Machine-learning estimates, not calculations

According to ML-estimated HSE06, an In atom occupying a Si site next to O on the Si site in SiGe, ordered as zinc blende (the real alloy is random) (remark: shallow levels aren't counted) has a ε(0/-1) above the valence band maximum of 0.62 eV. At the surrogate HSE06 level, a vacancy left by a missing O atom immediately neighbouring one S atom in place of a host O atom in B1 MgO (remark: shallow levels aren't counted) shows a thermodynamic charge transition level (+1/0) from the valence band of 3.9 eV. At the estimated HSE06 level, an arsenic atom occupying a gallium site next to rhenium in place of one indium atom in InGaZnO4 (P2/m) (an ordered alloy) (remark: shallow levels aren't counted) shows a E(+5/+4) − E_VBM of 1.24 eV. At the estimated HSE06 level, the nearest-neighbour configuration of Ga occupying one Zr site and Fe on the Zr sublattice in Hf0.5Zr0.5O2 in hafnia's polar orthorhombic form, with Hf and Zr in alternate (001) planes (remark: shallow levels aren't counted) shows a transition level below conduction band (-3/-4) of 0.23 eV.